# Surrogate-model predictions for known or invented materials (not calculations)

crystal; functional; valence band lineup (TeO2 measured from Na2S) [eV]
tetragonal TeO2(101) on top of cubic Na2S(111); ML-r2SCAN+rVV10 with HSE06 band edges; -1.19